Pd3Te2(010) on a CuGaS2(101) substrate by ML-r2SCAN+rVV10 (remark: this method failed a lab check) → work per unit area to separate the interface into two free surfaces 0.94 J/m^2
Nd(0001) on a CaF2(111) substrate by ML-r2SCAN+rVV10 (remark: this method failed a lab check) → work per unit area to separate the interface into two free surfaces 0.66 J/m^2
P-3m1 TiSe2(0001) on Cc Cu2SiSe3(010) by ML-r2SCAN+rVV10 (remark: this method failed a lab check) → work per unit area to separate the interface into two free surfaces 0.23 J/m^2
IrAs3(110) on a TaRuSb(100) substrate by ML-r2SCAN+rVV10 (remark: this method failed a lab check) → work per unit area to separate the interface into two free surfaces 2.54 J/m^2
P42/mnm TiO2(101) on P63/mmc Be(10-10) by ML-r2SCAN+rVV10 (remark: this method failed a lab check) → work per unit area to separate the interface into two free surfaces 1.95 J/m^2
rhombohedral MoS2(0001) on a PtSi(100) substrate by ML-r2SCAN+rVV10 (remark: this method failed a lab check) → work per unit area to separate the interface into two free surfaces 0.79 J/m^2
I-42d CuPN2(110) on P6/mmm NdGa2(0001) by ML-r2SCAN+rVV10 (remark: this method failed a lab check) → work per unit area to separate the interface into two free surfaces 3.01 J/m^2
Hf(10-11) on a Cu2ZnSiTe4(001) substrate by ML-r2SCAN+rVV10 (remark: this method failed a lab check) → work per unit area to separate the interface into two free surfaces 2.47 J/m^2
P6/mmm ThNi2(10-10) on F-43m GaP(100), fit 2 by ML-r2SCAN+rVV10 (remark: this method failed a lab check) → work per unit area to separate the interface into two free surfaces 3.70 J/m^2
CaTiO3(010) on a Cu2ZnSnS4(001) substrate by ML-r2SCAN+rVV10 (remark: this method failed a lab check) → work per unit area to separate the interface into two free surfaces 1.25 J/m^2
LiF(100) on an OsSi(100) substrate, lattice match 2 by ML-r2SCAN+rVV10 (remark: this method failed a lab check) → work per unit area to separate the interface into two free surfaces 0.58 J/m^2
GeF2(011) on an AlAs(110) substrate by ML-r2SCAN+rVV10 (remark: this method failed a lab check) → work per unit area to separate the interface into two free surfaces 0.75 J/m^2
P42/mnm IrO2(100) on Fd-3m MgAl2O4(100), fit 2 by ML-r2SCAN+rVV10 (remark: this method failed a lab check) → work per unit area to separate the interface into two free surfaces 3.21 J/m^2
I41/amd WB(001) on Fm-3m CrN(100) by ML-r2SCAN+rVV10 (remark: this method failed a lab check) → work per unit area to separate the interface into two free surfaces 3.81 J/m^2
Pt2B(10-10) on a SrNbO3(100) substrate by ML-r2SCAN+rVV10 (remark: this method failed a lab check) → work per unit area to separate the interface into two free surfaces 2.60 J/m^2
Ba3SiO5(110) on an YTaO4(001) substrate by ML-r2SCAN+rVV10 (remark: this method failed a lab check) → work per unit area to separate the interface into two free surfaces 1.59 J/m^2